Machine-learning estimates, not calculations

Task: estimate the surrogate HSE06 result for a pair made of vanadium at an interstitial site and a Sr-on-Hf substitution in monoclinic hafnia (P21/c).
Answer: binding energy (positive if they attract) (Sr_Hf(-2) + vanadium_i(-1) → Sr_Hf–vanadium_i(-3)) -0.02 eV

Q: What does ML-HSE06 give for the S_O-S_O pair in θ-Al2O3?
A: The binding energy (positive if they attract) (S_O(+1) + S_O(+2) → S_O–S_O(+3)) is 0.74 eV.

Q: What does ML-estimated HSE06 give for a complex of an extra, interstitial C atom and an extra, interstitial Cu atom in 4H-SiC?
A: The complex binding energy, C_i(+2) + Cu_i(+1) → C_i–Cu_i(+3) is -0.56 eV.